# Approximate values from a learned model for known or invented materials (not first-principles results)

| Formula | Symmetry | Case | Method | Remark | Result |
|---|---|---|---|---|---|
| GaS monolayer on a Pd (100) electrode | - | - | ML-r2SCAN+rVV10 | - | work of adhesion W<sub>adh</sub> for rigid separation 1.33 J/m2 |
| AsBaBiCa<sub>2</sub> | P4mm | arsenic vacancy (V<sub>As</sub>) | ML-DD-RSH-CAM | further charges may be stable | E(1+/0) - E<sub>VBM</sub> 1.87 eV |
| PdTcO4 | I41/a | (213) surface | ML-r2SCAN | - | DFT-r2SCAN NH<sub>2</sub> adsorption energy -0.17 eV |
| Ga2SeO | P3m1 | - | ML-rev-vdW-DF2 | - | ΔH<sub>f</sub> -0.95 eV per atom |
| AsKS<sub>2</sub> | Pbcm | at 300 K | ML-r2SCAN | - | lattice thermal conductivity κ<sub>l</sub> in the absence of isotopic disorder 1.04 W/mK |
| Ag<sub>2</sub>HfS<sub>4</sub>Zn | I-4 | (100) surface plane | ML-r2SCAN | - | surface energy γ 0.55 J/m2 |
| cubic CoCr<sub>2</sub>O<sub>4</sub> (100) grown on rhombohedral KLaO<sub>2</sub> (0001) | - | - | ML-r2SCAN+rVV10 | this method failed a lab check | interface separation energy 0.83 J/m2 |
| NiSb/GaAs (110) Schottky junction | - | - | ML-r2SCAN | - | energy per unit interface area 0.90 J/m2 |
| amorphous Al41Zr40Te19 oxide | - | - | ML-r2SCAN+rVV10 | a learned potential made the glass | density 4.70 g/cc |
| amorphous Ta74In26 oxynitride with 64% N | - | - | ML-r2SCAN | a learned potential made the glass | ε(0) 25.7 |
| melt-quenched amorphous germanium-silicon-tellurium (13 at.% Ge, 45 at.% Si and 42 at.% Te) | - | - | ML-r2SCAN+D3 | a learned potential made the glass | estimated band gap (tail states excluded) 1.22 eV |
| Ir<sub>5</sub>MnTi<sub>4</sub> | Pmmm | - | ML-r2SCAN | - | ΔH<sub>f</sub> -0.85 eV per atom |
| SiS<sub>2</sub> (silicon disulfide) | I-42d | silicon-site cobalt (Co<sub>Si</sub>) | ML-r2SCAN with HSE06 band edges | further charges may be stable | E(1+/0) - E<sub>VBM</sub> 0.58 eV |
| Fr2MnCu2SF12 | P-1 | (2-10) surface | ML-r2SCAN+U+rVV10 | - | surface energy γ 0.36 J/m2 |
| Al<sub>5</sub>IrSc<sub>6</sub> | Cmmm | (100) surface plane | ML-r2SCAN | - | surface energy γ 1.48 J/m2 |
| CaGa<sub>6</sub>Zn | P4/mmm | - | ML-r2SCAN | - | bulk modulus B 64 GPa |
| orthorhombic YCuS<sub>2</sub> (100) grown on cubic RuSi (100) | - | - | ML-r2SCAN+rVV10 | this method failed a lab check | interface separation energy 1.38 J/m2 |
| Os<sub>2</sub>ScV | Fm-3m | (111) surface plane | ML-r2SCAN | - | workfunction 3.45 eV |
| Br<sub>8</sub>Ge<sub>3</sub>In<sub>2</sub> | C2/m | (100) surface plane | ML-r2SCAN | - | surface energy γ 0.03 J/m2 |
| Ni3Ga on amorphous ZrO2 | - | - | ML-r2SCAN | a learned potential made the glass; this method failed a lab check | Φ<sub>m</sub>,eff 4.24 eV |
| Ru(0001) on Ga-ended Ti2GaC(0001) (211 MAX structure) | - | - | ML-r2SCAN+rVV10 | this method failed a lab check | work of interfacial separation per unit area 4.38 J/m2 |
| HfTiO<sub>4</sub> (hafnium titanate) | I4<sub>1</sub>/a | hafnium-site niobium (Nb<sub>Hf</sub>) | ML-HSE06 | further charges may be stable | E(1+/0) - E<sub>VBM</sub> 3.41 eV |
| amorphous 23.1P2O5·38.1HfO2·25.9TeO2·12.9Al2O3 | - | - | ML-r2SCAN+rVV10 | a learned potential made the glass | density 4.92 g/cc |
| DyRu2SiC | Cmcm | - | ML-PBEsol | - | bulk modulus B 203 GPa |
| Zn (0001)/Ta<sub>2</sub>O<sub>5</sub> (100) stack | - | - | ML-r2SCAN+rVV10 | this method failed a lab check | work of interfacial separation per unit area 0.50 J/m2 |
| Cmcm ScGe(010) on Fm-3m NaBr(100), fit 2 | - | - | ML-r2SCAN+rVV10 | this method failed a lab check | interface separation energy 0.42 J/m2 |
| Ba<sub>0.5</sub>Sr<sub>0.5</sub>HfO<sub>3</sub>–NaSbO<sub>3</sub> heterointerface, strained to SrTiO<sub>3</sub> (001) | - | - | an ML model of a dielectric-dependent hybrid + SOC | this method failed a lab check | valence band lineup (first layer measured from the second layer) 0.49 eV |
| Fe2VSbO6 | P21/c | - | ML-r2SCAN+U and HSE06 | - | high-frequency dielectric constant ε<sub>∞</sub> 4.91 |
| HfN<sub>5</sub>NbTi | P6<sub>4</sub>22 | - | ML-HSE06 | - | estimated bandgap 0.86 eV |
| Lu4MgZnPb2O12 | P1 | - | ML-r2SCAN | - | shear modulus 61 GPa |
| La<sub>0.5</sub>Bi<sub>0.5</sub>Al<sub>0.75</sub>Sc<sub>0.25</sub>O<sub>3</sub>–BaHf<sub>0.25</sub>Ge<sub>0.75</sub>O<sub>3</sub> heterointerface, strained to BaTiO<sub>3</sub> (001) | - | - | an ML model of a dielectric-dependent hybrid + SOC | this method failed a lab check | valence band lineup (first layer measured from the second layer) 0.59 eV |
| BaO<sub>12</sub>Sc<sub>2</sub>Se<sub>4</sub> | P-1 | - | ML-r2SCAN | - | effective hole mass 5.2 m₀ |